Surrogate-model predictions

Compound  Functional  Remark  Work of separation [J/m²]
niobium phosphide (001)/red lead (100)  ML-r²SCAN+rVV10  this method failed a lab check: work of separation  3.37
PdCoO₂(01−11) with an indium(101) overlayer  ML-r²SCAN+rVV10  this method has passed no lab check, and failed one on pairs that react  2.02
VIr₃(100)/titanium aluminide (110)  ML-r²SCAN+rVV10  -  5.27
palladium(110)/scandium disilicate (110)  ML-r²SCAN+rVV10  this method failed a lab check: work of separation  1.02
Ti₅Al₂C₃(0001)/LiPd(0001)  ML-r²SCAN+rVV10  -  4.46
YRh₂(100)/tantalum oxynitride (100)  ML-r²SCAN+rVV10  this method failed a lab check: work of separation  2.25
P6/mmm LaGa2(0001) on Cmcm ZrSi2(001)  ML-r²SCAN+rVV10  -  2.11
Ca₃AsN(100)/barium hydride bromide (001)  ML-r²SCAN+rVV10  -  0.27
strontium orthotitanate (001)/tetragonal zirconia(001)  ML-r²SCAN+rVV10  -  1.04
barium hexafluorostannate (11-20)/rhombohedral gallium oxide (0001)  ML-r²SCAN+rVV10  -  0.51
PdCoO₂(0001)/titanium disilicide (010) (Fddd)  ML-r²SCAN+rVV10  -  5.21
hexagonal cobalt(10-11)/zinc telluride (110)  ML-r²SCAN+rVV10  this method failed a lab check: work of separation  1.47
hexagonal gallium nitride (0001)A/tetragonal zirconia(101)  ML-r²SCAN+rVV10  -  1.83
Co-terminated cobalt monosilicide (111) with a ruthenium(0001) overlayer  ML-r²SCAN+rVV10  this method has passed no lab check, and failed one on pairs that react  4.25
Pt₃Ge(101)/cobalt aluminide (110)  ML-r²SCAN+rVV10  -  3.65
iron platinum (101)/RbHoSe₂(10-14)  ML-r²SCAN+rVV10  this method failed a lab check: work of separation  1.31
LaMg₃(111)/Co₂FeAl(111)  ML-r²SCAN+rVV10  -  3.16
Pm-3m MgAu(110) on P63/mmc PtSb(10-10)  ML-r²SCAN+rVV10  -  1.33
P6/mmm VB2(10-12) on Fm-3m NdSe(100)  ML-r²SCAN+rVV10  -  2.36
titanium disilicide (111) (Fddd)/zirconium digermanide (001)  ML-r²SCAN+rVV10  -  1.85
scandium(III) sulfide (001)/rubidium iodide (110)  ML-r²SCAN+rVV10  -  0.55
Fm-3m Pt(111) on P63/mmc LiO(0001)  ML-r²SCAN+rVV10  this method failed a lab check: work of separation  1.16
P-3m1 Cs2PtC2(10-10) on Fd-3m Ge(110)  ML-r²SCAN+rVV10  -  0.44
terbium monotelluride (100)/copper antimony disulfide (001)  ML-r²SCAN+rVV10  this method failed a lab check: work of separation  1.16